These calculated values have been blurred a little, so none is exact

[approximate HSE06] bixbyite Sc2O3, Si on Sc's site next to a vacancy of O: binding energy for Si_Sc(+1) + v_O(0) → Si_Sc–v_O(+1) = 0.68 eV
[approximate HSE06] bixbyite Y2O3, Ca_Y-V_Y complex (remark: the host may rearrange around Ca_Y–v_Y(+1); the host may rearrange around Ca_Y–v_Y(0)): thermodynamic charge transition level (+1/0) from the valence band = 0.43 eV
[approximate r2SCAN] Cu2O [Pn-3m], zinc migration by the interstitial mechanism, cuprite, charge +2 (remark: In r2SCAN a form with the displaced host atom further from the guest, or the host further rearranged, lies up to 0.1 eV below the lowest compact form; The lowest form's or the saddle's largest moves, in the smaller cell and then in HSE06, add up to over 0.8 Å, so HSE06's value is less sure): migration barrier (in all three dimensions) = 0.81 eV
[approximate HSE06] α-quartz SiO2, boron replacing a silicon atom: 0/-1 level, VBM-referenced = 1.65 eV
[approximate HSE06] 2H-AlN, first-neighbour pair formed by Ge at a site normally held by Al and N at an interstitial site: +1/0 level, VBM-referenced = 1.62 eV
[approximate HSE06] GaP, diffusing Be interstitials, q = +2, zinc-blende: migration barrier (in all three dimensions) = 0.76 eV
[approximate HSE06] 4H-SiC, Sc_Si-Si_C pair (remark: Sc_Si–Si_C(+4) may not be converged): +4/+3 level relative to the VBM = 0.4 eV
[approximate HSE06] HfSiO4 [I41/amd], nearest-neighbor pair of P on the Si site and N in place of one O atom (remark: N_O–P_Si(+6) may not be converged; the host may rearrange around N_O–P_Si(+6); N_O(+5) may not be converged; the host may rearrange around N_O(+5)): binding energy (positive if they attract) (N_O(+5) + P_Si(+1) → N_O–P_Si(+6)) = -0.97 eV
[approximate HSE06] germanium, C on the Ge sublattice adjacent to a vacancy on the Ge sublattice: ε(-1/-2) referenced to the valence band edge = 0.51 eV
[approximate HSE06] hexagonal La2O3, Y on La's site next to interstitial O: binding energy (positive if they attract) (Y_La(0) + O_i(0) → Y_La–O_i(0)) = 0.66 eV
[approximate HSE06] quartz-type GeO2, F_O-Si_Ge pair (remark: F_O–Si_Ge(-1) has rearranged away from the named sites): (+1/-1) level measured from the valence band maximum = 4.31 eV
[approximate HSE06] diamond cubic Si [Fd-3m], complex of Ga replacing a Si atom and an extra, interstitial Fe atom (remark: at or just beyond a band edge in HSE06): location of ε(0/-1) above the valence band edge = 1.51 eV
[approximate HSE06] wurtzite ZnO [P63mc], Ag on Zn's site next to Cl on O's site: binding energy (positive if they attract) (Ag_Zn(-1) + Cl_O(+1) → Ag_Zn–Cl_O(0)) = 0.77 eV
[approximate r2SCAN] BN [F-43m], P substituting N and migrating via a N vacancy carrying total charge +1, zinc-blende: activation energy for migration (in all three dimensions) = 7.26 eV
[approximate HSE06] α-Al2O3, Mg_Al with a neighbouring V_Al [-4] (remark: 1 of the search's elastic bands or relaxations gave no result, which could hide a lower path; The guest and the vacancy have formal charges of one sign, so they may repel, and be kept together only by the definition): kinetic barrier to long-range diffusion (within the (0 0 1) plane) = 2.4 eV
[approximate HSE06] Hf0.5Zr0.5O2 in hafnia's polar orthorhombic form, with Hf and Zr in alternate (001) planes, first-neighbour pair formed by a vacancy left by a missing Hf atom and F at a site normally held by O (remark: the host may rearrange around F_O–v_Hf(0); F_O–v_Hf can rearrange into a lower defect; v_Hf(0) can rearrange into a lower defect; the host may rearrange around v_Hf(0); v_Hf can rearrange into a lower defect): binding energy, neutral complex from neutral partners = 4.86 eV
[approximate HSE06] zinc-blende InP, nitrogen atom occupying a phosphorus site next to a V_P vacancy: equilibrium binding energy at mid-gap = 0.2 eV
[approximate r2SCAN] GaAs [F-43m], Mo migration by the interstitial mechanism, zinc-blende, charge 0 (remark: If the spin changes on the way, to 4 unpaired electrons, the barrier in r2SCAN could be as low as 1.26 eV; If the spin changes on the way, to 4 unpaired electrons, the barrier in HSE06 could be as low as 1.27 eV; If the spin changes on the way, to 2 unpaired electrons, the barrier in r2SCAN in the smaller cell could be as low as 1.69 eV): kinetic barrier to long-range diffusion (in all three dimensions) = 2.13 eV
[approximate HSE06] 2H-MoS2, Nb substituting for Mo beside N on the S site: binding energy in the neutral charge state = 0.74 eV
[approximate HSE06] monoclinic ZrO2, nearest-neighbour pair of substitutional Sr on the Zr site and substitutional N on the O site (remark: N_O–Sr_Zr(0) has rearranged away from the named sites; the host may rearrange around N_O–Sr_Zr(0)): (0/-1) level measured from the valence band maximum = 2.29 eV
[approximate HSE06] β-Ga2O3, nearest-neighbor pair of a C_O substitution and C replacing an O atom (remark: C_O–C_O(+6) may not be converged; the host may rearrange around C_O–C_O(+6); the host may rearrange around C_O(+2)): binding energy of the pair in charge state +6 = -0.65 eV
[approximate HSE06] crystalline InGaZnO4, with Ga and Zn ordered in rows, Ga_Zn-N_O complex: energy gain upon Ga_Zn(+1) + N_O(0) → Ga_Zn–N_O(+1) = 0.24 eV
[approximate HSE06] monoclinic HfO2, O vacancy and Ca substituting for Hf side by side: 0/-1 ionization level above the VBM = 4.35 eV
[approximate HSE06] SiGe, ordered as zinc blende (the real alloy is random), nearest-neighbor pair of antimony at a silicon site and phosphorus at a silicon site (remark: P_Si(+1) can rearrange into a lower defect): binding energy (positive if they attract) (Fermi level at the valence band's top) = -0.2 eV